* non-crystalline Zn0.84In0.16O1.08: ML-r2SCAN+rVV10 (remark: a learned potential made the glass) Young's modulus 93 GPa
* amorphous Sb35Se42Te23: ML-r2SCAN+rVV10 (remark: a learned potential made the glass) Young's modulus 20 GPa
* non-crystalline HfAlScOxNy (Hf:Al:Sc = 71:17:12, O:N = 75:25): ML-r2SCAN+rVV10 (remark: a learned potential made the glass) Young's modulus 159 GPa
* non-crystalline HfSiOxNy (Hf:Si = 78:22, O:N = 72:28): ML-r2SCAN+rVV10 (remark: a learned potential made the glass) Young's modulus 148 GPa
* amorphous Ga21Ge21Te58: ML-r2SCAN+rVV10 (remark: a learned potential made the glass) Young's modulus 28 GPa
* amorphous B61Co20Nb16Hf3: ML-r²SCAN (remark: a learned potential made the glass; the modulus is about 15% above a fully relaxed glass's) Young's modulus 259 GPa
* non-crystalline ZrSiOxNy (Zr:Si = 79:21, O:N = 85:15): ML-r2SCAN+rVV10 (remark: a learned potential made the glass) Young's modulus 131 GPa
* a-Ti20Y41Zr39: ML-r²SCAN (remark: a learned potential made the glass; the modulus is about 15% above a fully relaxed glass's) Young's modulus 49 GPa